Surrogate-model predictions

1. NbPd3(001) (I4/mmm)/BiCuS2(001) (Pnma): ML-estimated r2SCAN+rVV10 (remark: this method failed a lab check: work of separation) separation work 2.17 J/m^2